Approximate values from a learned model for known or invented materials (not simulated directly):

TiCoPtRhC2 (C2) by ML-r2SCAN meta-GGA → optical absorption per unit volume of a small spherical particle in water between 700 and 1350 nm 3.95 μm²/μm³
AlGe2Se6 (Im-3) by ML-r²SCAN+rVV10 → optical absorption per unit volume of a small spherical particle in water between 700 and 1350 nm 4.81 μm²/μm³
PtNi5Pd2 (P42mc) by ML-r2SCAN meta-GGA → optical absorption per unit volume of a small spherical particle in water between 700 and 1350 nm 2.98 μm²/μm³
Pt2AgB (Cmcm) by ML-r2SCAN meta-GGA → optical absorption per unit volume of a small spherical particle in water between 700 and 1350 nm 5.23 μm²/μm³
Ba2Sr8Y16Mg4Pd3 (P2/m) by ML-r2SCAN meta-GGA → optical absorption per unit volume of a small spherical particle in water between 700 and 1350 nm 7.01 μm²/μm³
Ta6Mo3Pd4Pt2 (P213) by ML-r2SCAN meta-GGA → optical absorption per unit volume of a small spherical particle in water between 700 and 1350 nm 3.36 μm²/μm³
Ca2In4Ga3Al (P-4m2) by ML-r2SCAN meta-GGA → optical absorption per unit volume of a small spherical particle in water between 700 and 1350 nm 4.19 μm²/μm³
Ho8NiCu8Pb7 (Fmm2) by ML-r2SCAN meta-GGA → optical absorption per unit volume of a small spherical particle in water between 700 and 1350 nm 4.28 μm²/μm³